# Approximate values from a learned model for known or invented materials (not simulated directly)

Na3Eu3AlSb4 in P63mc; ML-HSE06; predicted band gap: 0.70 eV
face-centered cubic Pd, dilute limit of Ba doping; ML-r2SCAN; heat of solution from its element: 0.56 eV
Be₂Fe/β-Ga₂O₃(-201) Schottky junction; ML-r2SCAN; interface energy: -2.22 J/m²
junction between In₀.₁₂₅Ga₀.₈₇₅As and In₀.₇₅Al₀.₂₅As, coherently strained to (001)-oriented In₀.₃₇₅Ga₀.₆₂₅As; ML-HSE06 + SOC (remark: this method failed a lab check); hole barrier from the first layer into the second: 0.09 eV
Sc₂TiAl₁₄Ge₇O₄₀ in R-3c, no. 167; ML-r2SCAN; static dielectric constant: 12.7
amorphous SiO2/HfO2 with an oxide layer of 50% Nd and 50% Y, at 3.6×10¹⁴ cations/cm²; ML-r2SCAN (remark: a learned potential made the glass; this method failed a lab check; the HfO2 is largely crystalline); threshold shift: -0.505 V
H₁₉PbC₁₈S₃BrN₁₄ in I4, no. 79; ML-r2SCAN; static dielectric constant: 6.40
Cu3Se2 on AlN(000-1); ML-r²SCAN with HSE06 band edges (remark: this method failed a lab check); electron barrier: 3.88 eV
Zr₂TiZn in P4/mmm, no. 123; ML-r2SCAN; resistivity at 300 K: 73 μΩ cm
MgZnS2 in I-42d; ML-r2SCAN; electronic permittivity by r2SCAN: 4.51
Sc₂Ti₄W₅O₂₄ in R3m, no. 160; ML-r²SCAN+rVV10; predicted band gap: 0.00 eV
junction between GaAs and In₀.₀₆₂₅Al₀.₆₂₅Ga₀.₃₁₂₅As₀.₆₈₇₅Sb₀.₃₁₂₅, coherently strained to (001)-oriented InP; ML-HSE06 + SOC (remark: this method failed a lab check); hole barrier from the first layer into the second: 0.16 eV
film of antifluorite Li₂O(111) on TiO₂(100) (P4₂/mnm); ML-r²SCAN+rVV10 with HSE06 band edges; valence offset (film less substrate): 1.97 eV
Be₄P₂Se₉ in C2/c, no. 15, (11-1) facet; ML-r²SCAN+rVV10; surface energy: 0.31 J/m²
PuV4BiSe8 in Imma; ML-r2SCAN; plasma frequency: 0.74 eV
hexagonal LaCu₂(10-11) covered by trigonal ZrS₂(0001); ML-r²SCAN+rVV10 (remark: this method failed a lab check); work of separation: 1.67 J/m²